A vacancy on the Br sublattice (VBr) in Cs5Nb2Se4Br9 (Immm) was studied in ML-DD-RSH-CAM (remark: further charges may be stable), where its E(+1/0) - E_VBM equals 1.40 eV.
Within ML-r2SCAN+rVV10 with HSE06 band edges, the PbF2(110)/RbAlF4(100) interface is found to have a valence band lineup (film measured from the substrate) of 2.49 eV.
Within ML-DFT (r2SCAN), Sr2Mo2IrPdCN3 (Fm-3m) is found to have a shear modulus of elasticity of 90 GPa.
amorphous Sn56Ge44 oxide was studied in ML-r2SCAN+rVV10 (remark: a learned potential made the glass), where its gravimetric density equals 5.52 g/cm3.
Within ML-rev-vdW-DF2, K2BaZrS5 (P21) is found to have a predicted band-gap energy of 1.13 eV.
amorphous Lu0.9Sr0.1O1.45 on monolayer MoSe2 was studied in ML-r2SCAN with hybrid band edges (remark: a learned potential made the glass; this method failed a lab check), where its conduction band lineup (insulator measured from the semiconductor) equals 2.88 eV.
Within ML-r2SCAN+U, TaVO5 (Pbcm) (remark: without LO-TO splitting) is found to have an ω_max(Γ) of 1071 cm⁻¹.
Within ML-hybrid DFT (HSE06), K4NaNb5O15 (Pm) is found to have an electronic dielectric constant of 4.54.
Within ML-r2SCAN+rVV10, the interchange of one Zn atom and one Sc atom in ZnSc4Se3 (Cmmm) (charge: 0) is found to have a formation energy of a close antisite pair of 3.25 eV.
SnTe2 (Fd-3m) was studied in ML-QSGW, where its predicted band-gap energy equals 0.32 eV.
Within ML-DFT (r2SCAN), Ir3Ti (R-3m) is found to have an electron-phonon resistivity at 300 K of 18.1 μΩ cm.
Sr16.9Si12.8Ta7.9O62.3 glass was studied in ML-DFT (r2SCAN) (remark: a learned potential made the glass), where its ΔE_f equals -3.16 eV per atom.
Ni2TiO4 (P42/n) was studied in ML-PBE0, where its formation energy per atom equals -2.07 eV per atom.
Within ML-r2SCAN+rVV10, Sr4ZrAs4 (P4_2/nmc) (at 300 K) is found to have an isotopically pure lattice thermal conductivity of 2.18 W m⁻¹ K⁻¹.
Within ML-r2SCAN+rVV10 with HSE06 band edges, monolayer MoSSe (Se side down) on HfSiS (remark: this method failed a lab check) is found to have a φ_Bn of 1.17 eV.
HfMnSi (I4/mmm) was studied in ML-DFT (r2SCAN), where its predicted band-gap energy equals 0.00 eV.